Estimated by a model fitted to DFT

## hexagonal lanthanum(III) oxide, Br_O–Sr_La pair
estimated hybrid DFT (HSE06) results
remark: shallow levels aren't counted
transition level (0/2-) above E_v: 4.81 eV

## tungstenite (tungsten disulphide) (P63/mmc), Cl_S–Sc_W pair
surrogate hybrid DFT (HSE06) results
complex binding energy (E_F = E_v + E_g/2, energy released on pairing): 1.56 eV

## ferroelectric orthorhombic hafnium dioxide, C_O–Ca_Hf pair
surrogate hybrid DFT (HSE06) results
remark: shallow levels aren't counted
acceptor level (0/-) above E_v: 3.49 eV

## rutile stannic oxide (P42/mnm), As_O–Cl_i pair
surrogate hybrid DFT (HSE06) results
complex binding energy ((As_O-Cl_i)⁴⁺ from As_O³⁺ + Cl_i⁺, energy released on pairing): -0.33 eV

## zirconium orthosilicate (I41/amd), Al_Si–Na_Zr pair
ML-hybrid DFT (HSE06) results
complex binding energy ((Al_Si-Na_Zr)²⁻ from Al_Si⁻ + Na_Zr⁻, energy released on pairing): 0.01 eV

## ordered zinc-blende Si0.5Ge0.5, interstitial vanadium diffusion, +1 charge state
ML-DFT (r2SCAN) results
migration barrier: 1.08 eV

## cubic diamond (carbon), S_C–K_i pair
ML-estimated hybrid DFT (HSE06) results
complex binding energy (neutral defects, energy released on pairing): 2.55 eV

## bixbyite indium sesquioxide (Ia-3), v_O–Fe_i pair
ML-estimated hybrid DFT (HSE06) results
complex binding energy (Fermi level at the host's own trapped hole's level, energy released on pairing): -1.76 eV

## diamond cubic elemental silicon, pair made of substitutional arsenic and the vanadium interstitial
surrogate hybrid DFT (HSE06) results
complex binding energy (neutral defects, energy released on pairing): 0.49 eV

## 3C-SiC (F-43m), Na on C's site next to interstitial Li
surrogate hybrid DFT (HSE06) results
remark: shallow levels aren't counted
acceptor level (0/-) above E_v: 2.21 eV

## zinc-blende ZnTe, v_Zn-mediated Ti_Zn diffusion, -2 charge state
ML-DFT (r2SCAN) results
migration barrier: 1.4 eV

## alpha-Al2O3 (R-3c), Hf on Al's site next to interstitial K
surrogate hybrid DFT (HSE06) results
remark: shallow levels aren't counted
donor level (+/0) above E_v: 6.36 eV